Formula & Symmetry & Functional & Reflectance (633 nm) [%] \\
\hline
monoclinic Ge$_3$Hf$_2$Sc$_2$ & P2$_1$/c, no. 14 & ML-r²SCAN & 47.5 \\
monoclinic Mg$_2$Pd$_8$Zr & C2/m, no. 12 & ML-r²SCAN & 58.4 \\
La2YGaO & P4/mmm & ML-r²SCAN & 61.9 \\
tetragonal AlRh$_4$Ti$_3$ & P4/mmm, no. 123 & ML-r²SCAN & 47.6 \\
monoclinic Ca$_2$CuSn$_{10}$ & Pm, no. 6 & ML-r²SCAN & 75.4 \\
rhombohedral Al$_2$InTe & R$\bar{3}$m, no. 166 & ML-r²SCAN & 65.0 \\
tetragonal Ba$_4$Sn$_4$Sr$_3$YZn$_3$ & P4mm, no. 99 & ML-r²SCAN & 49.5 \\
trigonal Ac$_2$Lu$_3$S$_5$Tm$_3$ & P$\bar{3}$, no. 147 & ML-r²SCAN+rVV10 & 57.1 \\
tetragonal Ag$_4$GeZn$_3$ & I4/mmm, no. 139 & ML-r²SCAN & 75.9 \\
triclinic Au$_{10}$Ga$_3$Hf$_3$Mg$_{14}$Mn$_2$ & P$\bar{1}$, no. 2 & ML-r²SCAN & 65.2 \\
tetragonal BInLiSc & P4mm, no. 99 & ML-r²SCAN & 55.3 \\
orthorhombic Rh$_2$Te & Fdd2, no. 43 & ML-r²SCAN & 58.5 \\
rhombohedral Ag$_{39}$DyGa$_2$LaPt$_6$ & R3m, no. 160 & ML-r²SCAN & 74.9 \\
tetragonal Au$_3$In$_4$La & P4/mmm, no. 123 & ML-r²SCAN+rVV10 & 58.9 \\
Au5Ni & C2/m & ML-r²SCAN & 67.9 \\
tetragonal Ag$_4$CuSc$_5$ & P4/mmm, no. 123 & ML-r²SCAN & 44.8 \\
hexagonal CuGe$_2$Mg$_3$Si$_3$ & P$\bar{6}$2m, no. 189 & ML-r²SCAN & 56.4 \\
Zn2MgPd4Al & R-3m & ML-r²SCAN & 76.2 \\
tetragonal Ba$_3$CaCu$_6$N$_8$Ni$_2$ & P4mm, no. 99 & ML-r²SCAN & 30.7 \\
tetragonal Cu$_4$GaLa$_3$Sr$_2$ & P$\bar{4}$m2, no. 115 & ML-r²SCAN & 60.8 \\
Pd8SiP2 & P4/mbm & ML-r²SCAN & 56.2 \\
orthorhombic B$_4$Ca$_2$CoRh$_4$ & Amm2, no. 38 & ML-r²SCAN & 51.0 \\
Th2Rh3Y & R-3m & ML-r²SCAN & 54.1 \\
tetragonal In$_2$Pd & I4/mmm, no. 139 & ML-r²SCAN & 63.4 \\